MnCaI₄ in No. 12 by ML-HSE06 hybrid DFT → estimated least direct gap with spin-orbit coupling 3.63 eV
Li3TbTe3 in R-3 by ML-r2SCAN+rVV10 → Poisson ratio 0.248
Tl₃Li₃HfS₈ in No. 166 by ML-r2SCAN+rVV10 → electron mass (in the ab plane) 0.34 m_e
NiRhCuIr in No. 38 by ML-r2SCAN meta-GGA → magnetisation 0.256 T